Compound	Symmetry	System	Theory	Remark	Result
Pt(111) on LiYF4(101) (scheelite structure)	-	-	ML-r²SCAN+rVV10	this method failed a lab check	interfacial work of separation 0.47 J m⁻²
Mg0.54Zr0.46O1.46 glass	-	-	ML-r²SCAN+rVV10	a learned potential made the glass	dens. 4.41 g/cc
β-Ga2O3(-201)/TaPt2 interface	-	-	ML-DFT-r2SCAN	-	interfacial energy σ 1.21 J m⁻²
a-SiO2/a-HfO2 interface with Cs–Ag oxide interlayer (cation ratio 75:25)	-	-	ML-DFT-r2SCAN	a learned potential made the glass; this method failed a lab check; the HfO2 is largely crystalline	change in threshold voltage -2.022 V
GaCdON	Pca2_1, #29	Se_N	ML-DFT-HSE06	further charges may be stable	(+/0) donor level above the valence band 1.67 eV
P4/mbm Mo3B2(110) on Pnnm RuSb2(010), fit 3	-	-	ML-r²SCAN+rVV10	this method failed a lab check	interfacial work of separation 2.80 J m⁻²
Rh3InTaLa5Se4	Amm2, #38	(100) face	ML-r²SCAN+rVV10	-	surface energy γ 0.84 J m⁻²
thortveitite-structured Y2Si2O7(110)/La(001) interface	-	-	ML-r²SCAN+rVV10	this method failed a lab check	interfacial work of separation 1.22 J m⁻²
MgHgTe2	P-4m2	-	ML-r²SCAN+rVV10	-	bulk modulus K 40.5 GPa
In0.5625Al0.0625Ga0.375As/Zn0.4375Cd0.3125Mg0.25S0.375Se0.625 heterostructure, (001) orientation, at the in-plane lattice constant of InAs	-	-	ML-HSE06+SOC	this method failed a lab check	valence band discontinuity ΔE_v (positive if higher in In0.5625Al0.0625Ga0.375As) 1.03 eV
LiCoSi8PtW3	Pmm2, #25	-	ML-DFT-r2SCAN	-	average linear thermal expansion coefficient at room temperature 7.5 ppm/K
LuAP (LuAlO3)	Pna2_1, #33	-	ML-DFT-r2SCAN	without LO-TO splitting	ω_max(Γ) 833 cm⁻¹
Cu2BaF7	C2/c, #15	-	ML-DFT-r2SCAN	without LO-TO splitting	ω_max(Γ) 548 cm⁻¹
NaTlPb2I6	R3	-	ML-r²SCAN+rVV10	-	predicted E_g 2.66 eV
WTiC	R-3, #148	-	ML-DFT-r2SCAN	-	rigidity modulus 133 GPa
ScCuSrSe2S	Cmcm, #63	Mg_Sc	ML-DFT-HSE06	further charges may be stable	(0/-) acceptor level above the valence band 0.00 eV
Sn2Ga3	Pnma, #62	-	ML-DFT-r2SCAN	-	ħω_p 6.86 eV
AgIn2La	Cmcm, #63	(010) face	ML-RPBE	-	adsorption energy of atomic hydrogen at the GGA-RPBE level 0.09 eV
monoclinic PrCuS2(110) with an orthorhombic CaZrO3(001) overlayer	-	-	ML-r²SCAN+rVV10	this method failed a lab check	interfacial work of separation 1.03 J m⁻²
SbTlSe	Pnma, #62	temperature: 300	ML-r²SCAN+rVV10	-	average LTC at room temperature excluding isotope scattering, from r2SCAN Boltzmann transport calculations 0.91 W/m-K
In7Zn4TlGe4N16	P-42c, #112	-	ML-r²SCAN+rVV10	-	formation energy from the elements -0.13 eV/atom
Pt4NiZr3Sr4	P3m1, #156	-	ML-DFT-r2SCAN	-	formation energy from the elements -0.74 eV/atom
ordered Ba0.25Sr0.75O	R-3, #148	Sr diffusing interstitially, ion charge: 3, path: the easiest	ML-HSE06 on a learned potential's paths	-	migration energy 0.72 eV
orthorhombic LaAsTe(001) with a cubic LaSe(100) overlayer	-	-	ML-r²SCAN+rVV10	this method failed a lab check	interfacial work of separation 1.11 J m⁻²
Rh3InSc6Ba2O8	C2, #5	-	ML-DFT-r2SCAN	without LO-TO splitting	ω_max(Γ) 634 cm⁻¹
Hf2Al2O7	C2/c, #15	Si_Al, at the chemical potential limit most favorable to the defect	ML-r²SCAN with HSE06 band edges	further charges may be stable	E_form (E_F at midgap) -0.80 eV
Ia-3 La2O3(110) on P63mc BeO(11-20)	-	-	ML-r²SCAN+rVV10	this method failed a lab check	interfacial work of separation 1.13 J m⁻²
Ca2GeB	Amm2, #38	-	ML-DFT-r2SCAN	-	rigidity modulus 38.2 GPa
Tl2Nb5Te2	P4/nmm, #129	-	ML-DFT-r2SCAN	-	bulk modulus K 47.3 GPa
Ag3Ge2	Cmcm	Ge and Ag on each other's sites, charge: 0	ML-DFT-r2SCAN	-	energy required to interchange two atoms on nearby lattice sites 0.58 eV
CoSi2AsPt7Au	I4mm, #107	-	ML-DFT-HSE06	-	predicted E_g 0.00 eV
Be2Ge5N8	Pmn2_1, #31	(230) face	ML-DFT-r2SCAN	-	VBM depth below vacuum 5.83 eV